Estimates from a network trained on simulations for materials that may not exist.

Task: estimate the ML-HSE result for Mg3TeO6 (space group C2/c).
Answer: predicted least direct gap 5.04 eV

Task: estimate the ML-r2SCAN shifted to the HSE06 gap + SOC result for BiGaAl2S6 (space group C2/c, No. 15).
Answer: birefringence at long wavelengths 0.180

Q: What does ML-r²SCAN give for Ti5CrGe4 (space group P4/mmm)?
A: The daylight through a 10 nm film is 24.0 %.

Q: What does ML-r2SCAN+rVV10 give for Sr9Te2Se3S4 (space group Immm, No. 71)?
A: The electron mass (along c) is 0.47 m_e.

Task: estimate the ML-r2SCAN with HSE06 band edges result for Nb on As's site in ZnAs2 (space group P43212) (in the growth that favours it most) (remark: further charges may be stable).
Answer: formation energy with Fermi level at valence band top (charge +1) 3.28 eV

Task: estimate the ML-r2SCAN+U result for MgLiFeO4 (space group P4122, No. 91).
Answer: predicted least direct gap slope with log volume -1.40 eV

Q: What does ML-r2SCAN+rVV10 give for Ni(111) on ZrC(001) (rock salt structure) (remark: this method failed a lab check)?
A: The work of adhesion (at most twice the metal's surface energy) is 3.15 J/m².

Task: estimate the ML-r2SCAN+rVV10 with HSE06 band edges result for P4/mmm TaRu(101) on Fm-3m K2Te(111) (remark: this method failed a lab check).
Answer: hole barrier 2.66 eV

Q: What does ML-r2SCAN+rVV10 give for AgMg2AlS4 (space group I-4, No. 82)?
A: The cohesive energy is 4.12 eV/atom.

Q: What does ML-r²SCAN give for Hf5BSb2As2 (space group P1)?
A: The resistivity times mean free path along best axis is 21.0 ×10⁻¹⁶ Ω m².

Task: estimate the ML-r²SCAN result for V3Cr3Mn2 (space group P1, No. 1).
Answer: volume 13.1 Å³/atom

Task: estimate the ML-r²SCAN result for Hf10SbP12 (space group I4/mmm, No. 139).
Answer: hydrostatic bulk modulus 123 GPa

Task: estimate the ML-r2SCAN+rVV10 result for Rb2CuBi (space group Cmcm, No. 63).
Answer: predicted band gap with spin-orbit coupling 1.05 eV

Q: What does ML-r2SCAN+rVV10 give for Hf9Sc3Cr2Se4 (space group Cm)?
A: The elastic constant (C13) is 63 GPa.

Task: estimate the ML-r²SCAN result for Y2IrMg4Ga3 (space group P-4m2).
Answer: lowest plasma frequency 3.47 eV

Q: What does ML-r²SCAN give for BaVTe3 (space group P63/mmc, No. 194)?
A: The daylight through a 10 nm film is 50.1 %.

Task: estimate the ML-r2SCAN with HSE06 band edges result for the point defect Bi_S in Ra2Zr2Zn4S9O (space group P21, No. 4) (at the chemical potential limit most favorable to the defect) (remark: further charges may be stable).
Answer: formation energy with Fermi level at valence band top (charge +1) 0.99 eV

Task: estimate the ML-r²SCAN result for CeNb2Rh2 (space group I4/mmm, No. 139).
Answer: colour CIELAB (L*) 78.5

Task: estimate the ML-r²SCAN result for Ba2Mg12Ag5 (space group R-3m).
Answer: lowest plasma frequency 3.28 eV

Task: estimate the ML-r2SCAN + SOC result for V6Zn3SiBi2O22 (space group P21/c, No. 14).
Answer: conduction spin splitting 0.0 meV

Task: estimate the ML-r²SCAN result for Sc8InS4 (space group I4/m, No. 87).
Answer: volume 20.9 Å³/atom

Task: estimate the ML-r²SCAN result for Co6GaB2 (space group Immm, No. 71).
Answer: mean field temperature 853 K

Q: What does ML-r²SCAN give for VNi2B6 (space group P6/mmm, No. 191)?
A: The lowest plasma frequency is 2.89 eV.

Task: estimate the ML-r²SCAN result for Sr3Al3N5 (space group P-1).
Answer: Debye temperature 500 K